# Values estimated by a neural network for materials that may not exist

formula; symmetry; functional; result
HfGeLa2S6; R-3, no. 148; ML-r²SCAN; c-axis electron effective mass 0.7 m_0
Sn8Ag3Sr3; Immm, no. 71; ML-r²SCAN; Im ε_inter at ħω = 5 eV 4.4
TlGaCa2S5; Cmc21, no. 36; ML-r²SCAN; lateral contraction ratio ν 0.30
GaH2Br5; P1, no. 1; ML-r²SCAN + spin-orbit coupling; CB spin-splitting coefficient α 0.116 eV Å